# Predictions of a model fitted to DFT

1. ZrRhSn (space group P6_3/mmc, hexagonal): ML-DFT-r2SCAN maximum plasma frequency 6.0 eV
2. Fe2CuAl2 (space group R-3m, rhombohedral): ML-DFT-r2SCAN maximum plasma frequency 3.6 eV
3. La6FeRh2Au (space group R3, rhombohedral): ML-DFT-r2SCAN maximum plasma frequency 2.0 eV
4. Ac4MgAg (space group P2_1/m, monoclinic): ML-DFT-r2SCAN maximum plasma frequency 2.9 eV